# Estimates from a network trained on simulations for real and hypothetical materials (not calculations)

Calculations on YZn2Sc3Se8 (R-3m) with ML-r2SCAN+rVV10 yield a crystal binding energy relative to isolated atoms of 4.6 eV atom⁻¹.
Calculations on CaAu$_{2}$Se$_{4}$O$_{16}$ (C2/m) with ML-r2SCAN yield a mean longitudinal optical phonon energy of 50 meV.